Surrogate-model predictions

[ML-r2SCAN+rVV10] YScO3(110) with a CaZn2As2(0001) overlayer: work of separation = 1 J m-2